# Neural-network predictions (not calculations)

1. K4Y4H2Se5S2 (space group #2): ML-r2SCAN+rVV10 E_coh with spin-orbit coupling 4.45 eV per atom
2. Y6Cu5Sn (space group #65): ML-DFT-r2SCAN E_coh with spin-orbit coupling 4.22 eV per atom
3. Ca2AuSi3 (space group Fmmm): ML-DFT-r2SCAN E_coh with spin-orbit coupling 4.28 eV per atom
4. Cs3Ba2PuZnBi2Se9 (space group C2/c): ML-r2SCAN+rVV10 E_coh with spin-orbit coupling 3.57 eV per atom
5. Ba4SiSb4 (space group #137): ML-r2SCAN+rVV10 E_coh with spin-orbit coupling 3.79 eV per atom
6. Y2Ag3Ti (space group #25): ML-DFT-r2SCAN E_coh with spin-orbit coupling 3.80 eV per atom
7. CoTiTe3 (space group #148): ML-DFT-r2SCAN E_coh with spin-orbit coupling 3.51 eV per atom
8. Pd3Al4 (space group #166): ML-DFT-r2SCAN E_coh with spin-orbit coupling 4.59 eV per atom
9. ZrAsAl (space group #186): ML-DFT-r2SCAN E_coh with spin-orbit coupling 4.81 eV per atom
10. Y2IrZn3 (space group #166): ML-DFT-r2SCAN E_coh with spin-orbit coupling 3.73 eV per atom
11. Hf3Al2In4Pt27 (space group P3m1): ML-DFT-r2SCAN E_coh with spin-orbit coupling 5.54 eV per atom
12. Ba2Pt4ZnGe3 (space group #115): ML-DFT-r2SCAN E_coh with spin-orbit coupling 4.52 eV per atom
13. NdY6CdFe2Pd (space group #25): ML-DFT-r2SCAN E_coh with spin-orbit coupling 4.04 eV per atom
14. Rh3Si4 (space group Pnma): ML-DFT-r2SCAN E_coh with spin-orbit coupling 5.66 eV per atom
15. Pd6TiRu2 (space group #189): ML-DFT-r2SCAN E_coh with spin-orbit coupling 4.81 eV per atom
16. Se2TlSb (space group #11): ML-r2SCAN+rVV10 E_coh with spin-orbit coupling 2.81 eV per atom
17. K2ReSbBr2Cl4 (space group Imm2): ML-r2SCAN+rVV10 E_coh with spin-orbit coupling 3.30 eV per atom
18. MnGa5Ca2 (space group #139): ML-DFT-r2SCAN E_coh with spin-orbit coupling 2.99 eV per atom
19. CaIr3Al2 (space group P6/mmm): ML-DFT-r2SCAN E_coh with spin-orbit coupling 5.48 eV per atom
20. SrPd4Al2 (space group #139): ML-DFT-r2SCAN E_coh with spin-orbit coupling 4.36 eV per atom
21. Sr6NiAu2Zn (space group #146): ML-DFT-r2SCAN E_coh with spin-orbit coupling 2.70 eV per atom
22. MgPdBi2 (space group #63): ML-r2SCAN+rVV10 E_coh with spin-orbit coupling 2.81 eV per atom
23. V2Rh9Al (space group #123): ML-DFT-r2SCAN E_coh with spin-orbit coupling 5.48 eV per atom
24. La6HfTi5PdS18 (space group P6/mmm): ML-DFT-r2SCAN E_coh with spin-orbit coupling 5.47 eV per atom
25. Nb6MoSn (space group #200): ML-DFT-r2SCAN E_coh with spin-orbit coupling 5.98 eV per atom
26. La2Ni2SnSb (space group #115): ML-DFT-r2SCAN E_coh with spin-orbit coupling 4.50 eV per atom
27. BaRh2Pt2 (space group I4/mmm): ML-DFT-r2SCAN E_coh with spin-orbit coupling 4.92 eV per atom
28. Tl2YInCl6 (space group R3): ML-r2SCAN+rVV10 E_coh with spin-orbit coupling 3.53 eV per atom
29. La2Pd12W7 (space group #174): ML-DFT-r2SCAN E_coh with spin-orbit coupling 5.46 eV per atom
30. Ba2Pd6NiSb (space group #12): ML-DFT-r2SCAN E_coh with spin-orbit coupling 4.06 eV per atom
31. Sc6Te2S (space group P21/c): ML-DFT-r2SCAN E_coh with spin-orbit coupling 4.51 eV per atom
32. Eu5O4(SO3)2I3 (space group #12): ML-DFT-r2SCAN E_coh with spin-orbit coupling 4.92 eV per atom